Learned estimates of DFT results for real and hypothetical materials.

orthorhombic Y₃GaSe₆ in No. 36; ML-r2SCAN; mean lattice thermal conductivity with one isotope of each element at 300 K by the Boltzmann equation in r2SCAN 2.29 W/(m K)
spinel Sc₂CdSe₄, temperature: 300 K; ML-r2SCAN+rVV10; isotopically pure lattice thermal conductivity 4.6 W/(m K)
trigonal CsPtIO₆ in No. 149, temperature: 300 K; ML-r2SCAN; isotopically pure lattice thermal conductivity 6.3 W/(m K)
triclinic NaTiGe₂O₆ in No. 2, temperature: 300 K; ML-r2SCAN+U; isotopically pure lattice thermal conductivity 4.1 W/(m K)
LiSrB3S6 in Cc, temperature: 300; ML-r2SCAN; mean lattice thermal conductivity with one isotope of each element at 300 K by the Boltzmann equation in r2SCAN 0.73 W/(m K)
tetragonal LiBe₂GaTe₄ in No. 121, temperature: 300; ML-r2SCAN; mean lattice thermal conductivity with one isotope of each element at 300 K by the Boltzmann equation in r2SCAN 15.8 W/(m K)
triclinic TiZn₂₈Cd₇Cu₂S₃₈ in No. 2; ML-r2SCAN+rVV10; mean lattice thermal conductivity with one isotope of each element at 300 K by the Boltzmann equation in r2SCAN 5.6 W/(m K)
CsAsO3 in Fd-3m, at 300 K; ML-r2SCAN; isotopically pure lattice thermal conductivity 2.17 W/(m K)